- NiSb2 on GaP(110): ML-r2SCAN interface energy 0.87 J/m²
- RbAgHfS3 (P21/m): ML-r2SCAN+rVV10 mean linear thermal expansion at 300 K 17.6 ppm/K
- cubic Mn (#213), Nb in dilute solid solution: ML-r2SCAN heat of solution from its element 0.06 eV
- Mn(OH)2 in bilayer form: ML-r2SCAN+rVV10 (remark: this method failed a lab check) work of separation 0.568 J/m²
- Cu (100) contact to 1L-HfSe2: ML-r2SCAN+rVV10 unrelaxed work of separation 0.94 J/m²
- bcc Ra (111) on a hexagonal MoSe2 (0001) substrate: ML-r2SCAN+rVV10 (remark: this method failed a lab check) work of separation 0.87 J/m²
- crystalline HfYCu2 gate on a-ZrO2, interfacial oxygen 7 nm⁻²: ML-r2SCAN (remark: a learned potential made the glass; this method failed a lab check) effective work function 3.54 eV
- tetragonal Na2HgGeS4 (#121), Hg(i) diffusion, ion charge: 1, path: the easiest: ML-r2SCAN+rVV10 on a learned potential's paths migration barrier 0.32 eV
- orthorhombic CuNi3Sn2Se8 (#44): ML-r2SCAN plasma frequency 1.84 eV
- amorphous P6In63S31: ML-r2SCAN+rVV10 (remark: a learned potential made the glass) formation energy -0.31 eV/atom
- Pt3Sn (111) contact to 1L-BiOCl: ML-r2SCAN+rVV10 with HSE06 band edges (remark: this method failed a lab check) electron barrier 0.28 eV
- junction between Si0.125Ge0.875 and Si0.59375Ge0.40625, coherently strained to (110)-oriented Ge: ML-HSE06 with spin–orbit coupling (remark: this method failed a lab check) hole barrier from the first layer into the second 0.28 eV
- hexagonal Nb5N6 (10-12)/cubic BeS (110): ML-r2SCAN+rVV10 with HSE06 band edges (remark: this method failed a lab check) electron barrier 1.49 eV
- amorphous Al43Ge57: ML-r2SCAN (remark: a learned potential made the glass; the modulus is about 15% above a fully relaxed glass's) Young's modulus 87 GPa
- film of a-Hf0.7Y0.3O1.85 on Ge: ML-r2SCAN with hybrid band edges (remark: a learned potential made the glass; this method failed a lab check) electron barrier 2.73 eV
- orthorhombic CaZnSe2 (#31): ML-r2SCAN+rVV10 and PBEsol+U static dielectric constant 11.2